A fitted model's guesses (not simulated directly).

amorphous Ti94H6 at 2.372 g/cm³ | ML-r2SCAN+rVV10 (remark: a learned potential made the glass) | per-atom formation energy 0.16 eV atom⁻¹
orthorhombic AlCu2YSr2O7 (space group Ima2, orthorhombic) | ML-DFT (r2SCAN) | high-frequency dielectric constant ε_∞ 4.81
tetragonal InHg2NaTe4 (space group I-42m, tetragonal) | ML-r2SCAN+rVV10 | predicted VBM–CBM gap 0.49 eV
tetragonal Fe2V15Ti15C16 (space group I4mm, tetragonal) | ML-DFT (r2SCAN) | ρ(300 K) 44.3 μΩ cm
TbTe(100) [Fm-3m]/LaBr3(10-10) [P63/m] interface | ML-r2SCAN+rVV10 (remark: this method failed a lab check) | work of interfacial separation 0.31 J m-2
GdMn13Cu11O33 (space group P-6) | ML-DFT (PBEsol) | ρ(300 K) 83 μΩ cm
tetragonal SnSiO4 (space group I41/a, tetragonal), (110) facet, from the bulk band edges | ML-DFT (r2SCAN) | valence band maximum below the vacuum level 8.50 eV
4H-SiC/Hf0.6In0.4O1.1N0.47 interface | ML-r2SCAN with hybrid band edges (remark: a learned potential made the glass; this method failed a lab check) | conduction band offset (CBO, Hf0.6In0.4O1.1N0.47 relative to 4H-SiC) -1.02 eV
rhombohedral GaO (space group R3m, rhombohedral) | ML-r2SCAN+rVV10 | mean linear CTE at 300 K 7.0 ppm/K
tetragonal Al2Rh3Ti (space group P4/nmm, tetragonal), (102) facet | ML-DFT (r2SCAN) | γ_surf 2.11 J m-2
Al0.25Ga0.75As/Zn0.8125Mg0.1875S0.5Se0.5 on GaAs(110) | ML-HSE06 with spin–orbit coupling (remark: this method failed a lab check) | barrier height for holes going from Al0.25Ga0.75As to Zn0.8125Mg0.1875S0.5Se0.5 1.27 eV
BL HfSbI | ML-r2SCAN+rVV10 (remark: this method failed a lab check) | interlayer separation energy 0.287 J m-2